Machine-learning estimates, not calculations

estimated DFT-HSE06 predicts that the F–vacancy pair (F(Ge)–Vac(Ge)) in diamond-cubic Ge [Fd-3m] (remark: shallow levels aren't counted) has a (+/0) charge transition level above the VBM of 0.06 eV.
estimated DFT-HSE06 gives Na on Hf's site next to interstitial F in monoclinic HfO2 [P21/c] (remark: shallow levels aren't counted) a (-/2-) charge transition level above the VBM of 1.26 eV.
ML-estimated DFT-HSE06 predicts that the C–Cu complex (C(i)–Cu(i)) in alpha-quartz O2Si [P3_221] (remark: shallow levels aren't counted) has a (-/3-) charge transition level above the VBM of 7.76 eV.
ML-estimated DFT-HSE06 gives interstitial Ni next to interstitial O in hexagonal La2O3 [P-3m1] (remark: shallow levels aren't counted) a (3+/2+) charge transition level above the VBM of 0.89 eV.
ML-estimated DFT-HSE06 gives a vacant gallium site neighboring bromine on the arsenic site in zinc-blende GaAs (remark: shallow levels aren't counted) a (0/-) charge transition level above the VBM of 0.26 eV.
ML-DFT-HSE06 gives Be on Ga's site next to Nb on Ga's site in β-Ga2O3 [C2/m] (remark: shallow levels aren't counted) a (2+/+) charge transition level above the VBM of 0.33 eV.
ML-predicted DFT-HSE06 predicts that S on F's site next to Sr on Ca's site in CaF2 [Fm-3m] (remark: shallow levels aren't counted) has a (0/-) charge transition level above the VBM of 4.53 eV.
ML-DFT-HSE06 predicts that the Zn–vacancy complex (Zn(Si)–Vac(Si)) in 4H-CSi (remark: shallow levels aren't counted) has a (+/0) charge transition level above the VBM of 0.08 eV.
ML-estimated DFT-HSE06 predicts that W on Sn's site next to interstitial vanadium (V, which isn't a vacancy) in rutile SnO2 [P42/mnm] (remark: shallow levels aren't counted) has a (3+/2+) charge transition level above the VBM of 1.97 eV.
ML-estimated DFT-HSE06 gives the C–F complex (C(In)–F(P)) in zinc-blende InP [F-43m] (remark: shallow levels aren't counted) a (3+/+) charge transition level above the VBM of 0.53 eV.
ML-estimated DFT-HSE06 gives a pair made of the Cr interstitial and the vanadium interstitial in hexagonal BN (remark: shallow levels aren't counted) a (4+/3+) charge transition level above the VBM of 0.49 eV.
ML-estimated DFT-HSE06 gives the Sr–W complex (Sr(Cu)–W(Cu)) in cuprite Cu2O (remark: shallow levels aren't counted) a (+/0) charge transition level above the VBM of 1.41 eV.
ML-predicted DFT-HSE06 predicts that the Ag–Fe complex (Ag(In)–Fe(i)) in cubic In2O3 (remark: shallow levels aren't counted) has a (3+/2+) charge transition level above the VBM of 0.04 eV.
ML-DFT-HSE06 gives the Mg–Co complex (Mg(Ti)–Co(i)) in anatase (O2Ti) (remark: shallow levels aren't counted) a (+/0) charge transition level above the VBM of 1.71 eV.
estimated DFT-HSE06 gives the Hf–K complex (Hf(Zn)–K(i)) in zincite (OZn) (remark: shallow levels aren't counted) a (3+/2+) charge transition level above the VBM of 2.5 eV.
ML-estimated DFT-HSE06 gives the Ag–Si complex (Ag(Al)–Si(Al)) in B3 AlAs (remark: shallow levels aren't counted) a (+/0) charge transition level above the VBM of 0.25 eV.
surrogate DFT-HSE06 gives the Hf–Na complex (Hf(Ce)–Na(i)) in ceria (CeO2) (remark: shallow levels aren't counted) a (2+/+) charge transition level above the VBM of 0.63 eV.
estimated DFT-HSE06 gives the Ag–Co complex (Ag(Cd)–Co(i)) in sphalerite-type CdTe (remark: shallow levels aren't counted) a (+/0) charge transition level above the VBM of 0.52 eV.
ML-DFT-HSE06 predicts that Al on Ge's site next to B on Si's site in zinc-blende SiGe [F-43m] (an ordered alloy) (remark: shallow levels aren't counted) has a (0/2-) charge transition level above the VBM of 0.17 eV.
surrogate DFT-HSE06 gives the Fe–Ge complex (Fe(Al)–Ge(Al)) in wurtzite AlN (remark: shallow levels aren't counted) a (+/0) charge transition level above the VBM of 2.77 eV.
surrogate DFT-HSE06 gives N on O's site next to Na on Ge's site in rutile GeO2 [P42/mnm] (remark: shallow levels aren't counted) a (3+/+) charge transition level above the VBM of 1.15 eV.
surrogate DFT-HSE06 gives the Cu–vacancy complex (Cu(Al)–Vac(O)) in α-Al2O3 [R-3c] (remark: shallow levels aren't counted) a (-/2-) charge transition level above the VBM of 4.98 eV.
ML-predicted DFT-HSE06 predicts that Sc on Zr's site next to Ta on Zr's site in ZrSiO4 [I41/amd] (remark: shallow levels aren't counted) has a (-/2-) charge transition level above the VBM of 6.11 eV.
surrogate DFT-HSE06 predicts that the As–F complex (As(Mg)–F(O)) in cubic MgO [Fm-3m] (remark: shallow levels aren't counted) has a (4+/3+) charge transition level above the VBM of 1.49 eV.